Approximate values from a learned model (not calculations)

Q: What does ML-r2SCAN+rVV10 give for YNaTe2 [R-3m, #166]?
A: The hole mass is 0.57 m_e.

Task: estimate the ML-r2SCAN+rVV10 result for amorphous Si–Zr–O–N (32.2 at.% Si, 5.2 at.% Zr, 37.5 at.% O and 25 at.% N) (remark: a learned potential made the glass).
Answer: Young's modulus 133 GPa

Q: What does ML-r2SCAN with HSE06 band edges give for interstitial H in BiZnCl4 [P4/nnc] (remark: further charges may be stable)?
A: The transition level above valence band (+1/0) is 2.19 eV.

Task: estimate the ML-RPBE result for a Sc4PSe3(310) slab [Cmmm, #65].
Answer: adsorption energy of N by RPBE 0.06 eV

Task: estimate the ML-r2SCAN+rVV10 result for Pb(001) on FeSi-type CoSi(110) (remark: this method failed a lab check).
Answer: work of separation 1.26 J/m²

Task: estimate the ML-r2SCAN result for a ZrSc3N3(001) slab [Cm, #8].
Answer: work function 3.64 eV

Q: What does ML-r2SCAN+rVV10 with HSE06 band edges give for the 1L-GeS/Ru(10-10) interface (remark: this method failed a lab check)?
A: The electron barrier is 0.69 eV.

Task: estimate the ML-r2SCAN+rVV10 result for amorphous Al–Te–Ca–O (18 at.% Al, 14.5 at.% Te, 5.7 at.% Ca and 61.8 at.% O) (remark: a learned potential made the glass).
Answer: Young's modulus 72 GPa